Surrogate-model predictions

When Zr(0001)/anti-anatase-type Mo2N(100) is calculated with surrogate r2SCAN+rVV10 (remark: this method has passed no lab check, and failed one on pairs that react), the work of separation is 4.49 J/m². We ran surrogate r2SCAN+rVV10 on a PdSb2(110) (Pa-3)/LuIr2(110) (Fd-3m) stack and found that its work of separation is 3.14 J/m². We ran surrogate r2SCAN+rVV10 on a Bi2Ru2O7(111) (Fd-3m)/Pt3Te4(0001) (R-3m) stack and found that its work of separation is 0.6 J/m². When a Rh(111) (Fm-3m)/HgIn(01-12) (R-3m) stack is calculated with surrogate r2SCAN+rVV10, the work of separation is 3.04 J/m².